Estimates, from a fitted model

Columns: ML-estimated characteristic Debye temperature [K]; ML-estimated coefficient of thermal expansion [10⁻⁶/K]; ML-estimated formation enthalpy per atom [eV/atom]
Mo₄.₄₂Re₀.₅₈Si₃ = 497 7.9 -0.38
GaCoSe₃ = 227 11.9 -0.56
FeSb₁.₉₇Ge₀.₀₃ = 334 13.0 -0.07
Ir₀.₅₈Ga₀.₃₅₂₈Ge₀.₀₀₇₂Se₂ = 221 10.3 -0.49
Al0.7Fe0.8611Ru0.0749Si0.364 = 584 12.0 -0.41
orthorhombic AlCa₂ (Pnma, orthorhombic) = 320 20.7 -0.24
BaPdIn₄ = 203 18.3 -0.54
Ca₃Ge₃S₂O₁₂ = 423 10.4 -2.31
NdCaZnO₄ = 429 11.6 -2.95
LaIrGe4Si2 = 308 11.7 -0.49
CeMo₃ = 282 7.2 0.00
LuAs₆Fe₆ = 381 13.9 -0.38
YRe1.8Mn0.2SiC = 343 7.6 -0.51
FePd₂Se₂ = 220 14.9 -0.32
LaAsRuS = 314 11.8 -1.39
La₃B₂Co₂N₃ = 366 10.1 -1.15
BaNd₃ = 136 15.0 -0.01
Ca₀.₁₂Sr₀.₈₈Pd₃P = 228 14.4 -0.84
Sr₂NdNi₉Sb₅ = 283 14.5 -0.53
Ir0.756Pd0.084Ru0.06Os0.1 = 385 6.5 0.01
Pd₀.₃Ni₀.₇ = 376 13.3 -0.03
LaMgGa2 = 304 15.3 -0.52
hexagonal Ti₃W (P6₃/mmc, hexagonal) = 248 7.3 -0.02
Dy₂Fe₂.₈₅Cu₀.₁₅Ge₅ = 335 13.1 -0.51